{"formula": "Al0.875Ga0.125Sb/Al0.4375Ga0.5625Sb on In0.3125Al0.6875Sb(110)", "xc": "ML-HSE06 + spin-orbit coupling", "remark": "this method failed a lab check", "electron barrier from the first layer into the second [eV]": -0.35}
{"formula": "Mg1 O4 Y2", "sg": "Pnma", "case": "neutral Mg-site vacancy (VMg), Mg-rich", "xc": "ML-r2SCAN meta-GGA", "formation energy [eV]": 7.95}